Surrogate-model predictions

ML-predicted HSE06 run on wurtzite GaN, In at a Ga site paired with a N vacancy finished: equilibrium binding energy at the valence band's top = 0.08 eV
ML-estimated HSE06 run on GeO2, Br_int, q = +1, rutile finished: rate-limiting migration barrier = 0.7 eV
ML-estimated HSE06 run on 2H-MoS2, substitutional Zr on the Mo sublattice next to interstitial Na finished: binding energy of the neutral pair = 2.25 eV
surrogate HSE06 run on zinc-blende InP, As_In-O_P pair (remark: shallow levels aren't counted) finished: position of the 0/-1 level above the VBM = 1.31 eV